Properties predicted by machine learning for possibly hypothetical materials (not first-principles results)

Crystal & Symmetry & Case & Functional & Result \\
\hline
K2BSe4 & C2/m, #12 & absolute temperature 300 K & ML-r2SCAN+rVV10 & median lifetime (heat carriers) 5.4 ps \\
ordered Ba1.5Ca0.5Ni(100) surface & P4mm, #99 & - & ML-DFT-r2SCAN & tensile surface stress averaged over directions 0.28 N/m \\
Ba2PaN3 & C2/m & - & ML-r2SCAN shifted to the HSE06 gap & birefringence at 589 nm 0.144 \\
Y5Rh2Pd & I4/mcm & - & ML-DFT-r2SCAN & interband ε2 (3 eV) 12.1 \\
CsTmSiS4 & P2_12_12_1, #19 & - & ML-r2SCAN+rVV10 and r2SCAN & largest longitudinal g 4 mV m/N \\
C13H15PO4Zn & P-1 & - & ML-r2SCAN+rVV10 & distance to the next conduction band 0.06 eV \\
Ti3Al8Si5 & R-3m, #166 & - & ML-DFT-r2SCAN & lowest plasmon 17.5 eV \\
TlBaInSi3O9 & Cc, #9 & - & ML-DFT-r2SCAN & Young's modulus 90 GPa \\